Estimates, from a fitted model

compound | ML-estimated a-axis lattice constant [ångströms]
Ca$_{3}$Ga$_{2}$O$_{12}$Sn$_{3}$ (Ia$\bar{3}$d) | 12.16
MgNdPd (P$\bar{6}$2m) | 7.66
P$_{7}$Re$_{3}$ (Im$\bar{3}$m) | 6.44
KMg$_{0.4}$Mn$_{0.05}$Al$_{0.1}$Co$_{0.45}$O$_{2}$ (R$\bar{3}$m) | 5.868
AlGaMgO$_{4}$ (Fd$\bar{3}$m) | 7.31
Al$_{4}$CoO$_{2}$Sm (R$\bar{3}$m) | 3.993
FeNbZn (F$\bar{4}$3m) | 6.072
Mg$_{3.33}$Ni$_{10.67}$P$_{7}$ (P$\bar{6}$) | 7.87